# Predictions of a model fitted to DFT for materials that may not exist (not first-principles results)

Na₃Sm₂Ag₃P₄S₁₆ (0 1 0) (P1̄), from the bulk band edges
functional: ML-HSE06
remark: 4f levels left out
E_vac − E_VBM: 6.16 eV

La3SiN4F (Pnma), (101) surface, from the bulk band edges
functional: ML-HSE06
E_vac − E_VBM: 3.53 eV

Sr3Ti2Ge4O15 (I-43m), (110) surface, from the bulk band edges
functional: ML-HSE06
E_vac − E_VBM: 8.07 eV

Li9CrN5 (P-1), (101) surface, from the bulk band edges
functional: ML-r²SCAN
E_vac − E_VBM: 3.03 eV